# Properties predicted by machine learning for possibly hypothetical materials

TbCo2B2 [I4/mmm]; ML-r2SCAN meta-GGA (remark: 4f moments left out); energy change from FM to the most stable non-FM ordering: -2 meV per magnetic atom
Hg2NiSO6 [R-3]; ML-r2SCAN meta-GGA; energy change from FM to the most stable non-FM ordering: -8 meV per magnetic atom